Read every value below as a machine-learned estimate of what the stated method would give, not as a calculation or measurement. Some random noise has been added.

Estimated HSE06 neutral-pair binding energy (positive when the pair is more stable than its separate neutral parts) for the Ag_Si substitutional defect as a nearest neighbour of one O atom in an interstitial position in α-quartz SiO2: about 1.9 eV.
The estimated r2SCAN data give the interface segregation energy (referenced to the dopant inside the semiconductor, negative if the best interface site attracts it) for a single Mg atom replacing Si at the junction of ZrGe and Si(111) (remark: an idealized interface) as about -2.9 eV.
Estimated r2SCAN | an extra W atom between lattice sites at the buried interface of amorphous Hf2La2O7-covered Si(001) (remark: an idealized interface; a learned potential made the glass) | bulk-to-interface transfer energy (dopant energy at the best interface site minus that in the semiconductor) | 0.2 eV
With exchange and correlation described by estimated r2SCAN, the interfacial work of separation (both surfaces relaxed, impurity retained by the one that binds it more strongly) for matlockite-type LaOBr(001) coated with Ag(111), with Mg at an areal density of 3.5 nm^-2 at the boundary (remark: not checked against measurements) is about 0.35 J/m2.
The predicted binding energy for a pair of adjacent defects in AlAs comprising an empty Al lattice site and a single B atom replacing Al (remark: all defects neutral), using estimated HSE06, is about 0.3 eV.
If estimated r2SCAN+rVV10 is used for a film of Ni(111) on Y2SiO5(-111) (X2 oxyorthosilicate structure) with a sheet density of 5.3e14 Mn atoms per cm² at the interface (remark: this method failed a lab check: a work of adhesion's change between two substrates), the resulting interfacial work of separation is 1.9 J/m2.
Result for one Al atom in place of a host Ge atom at the interface that Ge(111) forms with Bi (arsenic type) (remark: an idealized interface), estimated r2SCAN level, minimum segregation energy (interface minus semiconductor interior, at the most favourable site): -0.4 eV.
The binding energy (neutral pair relative to its separate neutral parts, positive if bound) obtained with estimated HSE06 for a defect pair in SiGe, ordered as zinc blende (the real alloy is random) with a single H interstitial next to Cr on the Ge sublattice is 2.7 eV.
According to estimated r2SCAN, the solute segregation energy (energy with the dopant at its preferred interface site less that with it in the semiconductor) for the B_Si substitutional defect placed at the Er-on-Si(001) interface (remark: an idealized interface) equals -0.5 eV.
Turning to SiGe, ordered as zinc blende (the real alloy is random) containing one Zn atom in an interstitial position and a single Se atom replacing Ge as nearest neighbours, the estimated HSE06 binding energy (energy released when two neutral defects form a neutral pair) amounts to 1.1 eV.
Going by estimated HSE06, the pair binding strength (energy by which the neutral pair lies below its separate neutral constituents) for the first-neighbour pair formed by substitutional In on the La site and the Cr_i defect in La2O3 (P-3m1) should be 1.71 eV.
In the case of Cu(111) on anti-CdI2-type Ta2C(01-12) with a sheet density of 5.9e14 S atoms per cm² where the two meet (remark: not checked against measurements), the work of separation from estimated r2SCAN is about 1.0 J/m2.
With estimated r2SCAN, the interface segregation energy (lowest-energy interface site minus semiconductor bulk site) for one Ga atom in place of a host Ge atom at the Ge(001) face beneath a layer of amorphous AlLaO3 (remark: an idealized interface; a learned potential made the glass) is -0.1 eV.
For a single Ag interstitial at the interface of Si(001) with an overlayer of Ti3Cu4 (remark: an idealized interface), we find the estimated r2SCAN segregation energy to be -1.9 eV.
Turning to the Zn_i defect at the boundary between Si(001) and a film of amorphous ErLaO3 (remark: an idealized interface; a learned potential made the glass), the estimated r2SCAN bulk-to-interface transfer energy (dopant energy at the best interface site minus that in the semiconductor) amounts to -2.1 eV.
The film-substrate work of separation (including relaxation, with the impurity remaining on the surface where it is more stable) obtained with estimated r2SCAN+rVV10 for In(101)/rock salt-type VC(001) with 9.9e14 C atoms per square centimetre between film and substrate (remark: this method has passed no lab check, and failed one on pairs that react) is about 0.76 J/m2.
The value we adopt for the estimated HSE06 defect-pair binding energy (all species neutral, positive for attraction) of a defect pair in ZnSe (F-43m) with a single W interstitial next to the Cl interstitial is 2.2 eV.
